* rhombohedral Cs5Sb2Te3Br14 (R3): ML-r2SCAN+rVV10 electron effective mass 2.40 m_e
* rhombohedral Ba2SrTeO6 (R-3), K dopant on a Ba site (K_Ba), growth conditions giving the lowest defect formation energy: ML-r2SCAN with HSE06 band edges (remark: further charges may be stable) formation energy with Fermi level in mid gap -0.69 eV
* rhombohedral AuGdN2 (R-3m): ML-r2SCAN+rVV10 electron effective mass 0.49 m_e
* Pm-3m AuZn(100) on P-43m Cu3TaS4(100): ML-r2SCAN+rVV10 with HSE06 band edges (remark: this method failed a lab check) electron barrier 0.82 eV
* orthorhombic CuMgSnS4(110) surface (Imma): ML-r²SCAN work function 5.84 eV
* monoclinic Mg2As2O7·2H2O (P21/c): ML-r²SCAN bulk modulus 62 GPa
* Ga0.5In0.5P/Al0.1875Ga0.8125As0.75P0.25 heterostructure grown on GaAs(001): ML-HSE06 + SOC (remark: this method failed a lab check) hole barrier from the first layer into the second -0.29 eV
* amorphous (Sc2O3)0.613(ZnO)0.387: ML-r2SCAN with HSE06's shift (remark: a learned potential made the glass; this method failed a lab check) predicted Tauc gap 4.99 eV
* Co(0001)/1L ZrSe2 junction: ML-r2SCAN+rVV10 unrelaxed work of separation 1.23 J/m²
* orthorhombic Ba4Mg (Pmmm): ML-r2SCAN, from the Fermi surface mean plasma frequency 1.68 eV
* Au(100) [Fm-3m]/GaP(110) [F-43m]: ML-r2SCAN+rVV10 with HSE06 band edges (remark: this method failed a lab check) electron barrier 1.36 eV
* triclinic Cs5Ge2TeS6 (P-1): ML-r²SCAN (remark: without LO-TO splitting) highest zone-center phonon 432 cm-1
* hexagonal Ta4ZnC2As (P-6m2), C_Zn–Zn_C double antisite, charge: 0: ML-r²SCAN energy to exchange two nearby atoms 4.20 eV
* Ag(110)/1L WSSe (S side down) junction: ML-r2SCAN+rVV10 with HSE06 band edges (remark: this method failed a lab check) electron barrier 0.29 eV
* RbKSiTe2S (C2/m): ML-HSE predicted band gap 2.52 eV
* rhombohedral Mg3As2 (R-3c), Mg_As–As_Mg double antisite, charge: 0: ML-r2SCAN+rVV10 energy to exchange two nearby atoms 4.88 eV
* fcc Pt, dilute Ir dopant: ML-r²SCAN heat of solution from its element 0.07 eV
* YInO3/K0.5Ag0.5NbO3 on KTaO3(001): an ML model of a dielectric-dependent hybrid + SOC (remark: this method failed a lab check) electron barrier from the first layer into the second -1.90 eV
* monoclinic ThSiO4 (P2/c), Si self-interstitial (Si_i): ML-HSE (remark: further charges may be stable) transition level above valence band (+1/0) 4.63 eV
* tetragonal ScEr4C4(211) surface (I41/amd): ML-r²SCAN work function 2.88 eV
* tetragonal Ca3Mn2O4F2 (I4/mmm): ML-r2SCAN+U and HSE06 electronic permittivity 3.27
* KSb0.75Ta0.25O3/Ca0.5Pb0.5Sn0.25Ti0.75O3 heterostructure grown on KTa0.25Sb0.75O3(001): an ML model of a dielectric-dependent hybrid + SOC (remark: this method failed a lab check) electron barrier from the first layer into the second 1.10 eV
* monoclinic Th4OsSe3 (P2/c): ML-r2SCAN+rVV10 shear modulus 38.3 GPa
* amorphous Si73Ti19Al8 oxynitride with 20% N: an ML model of a learned potential density 2.64 g/cm³